Surrogate-model predictions

Within ML-estimated HSE06, a complex of an In-on-Al substitution and an Y-on-Al substitution in θ-alumina (remark: shallow levels aren't counted) is found to have a charge-state transition level (0/+) under the CBM of 6.27 eV.